Machine-learning estimates for possibly hypothetical materials (not calculations).

compound	symmetry	method	remark	result
CsSnVCl$_{6}$	No. 149	ML-r²SCAN+U+rVV10	-	distance to the next valence band of its spin 0.279 eV
Co₂PrAs₂	I4/mmm	ML-r²SCAN	4f moments left out	spin polarisation of current 31 %
AsAgSO4	I212121	ML-r²SCAN shifted to the HSE06 gap	-	Abbe number 31.7
tetragonal germanium dioxide (110) covered by pyrite-type platinum diarsenide (110)	-	ML-r²SCAN+rVV10	-	interface dipole -1.42 eV
PrCo3B	Pm-3m	ML-r²SCAN	4f moments left out	lead of parallel spins over the best other order -12 meV per magnetic atom
KLiMnI$_{4}$	No. 82	ML-r²SCAN+U+rVV10	-	electron mass (in the ab plane) 3.5 m_e
LaTiSe3	Cmcm	ML-r²SCAN+rVV10	-	absorption of a small sphere in water (700 to 1350 nm) 3.36 μm²/μm³
C$_{11}$H$_{12}$N$_{2}$O$_{2}$	No. 4	ML-r²SCAN+rVV10	-	mean sound speed 2.23 km/s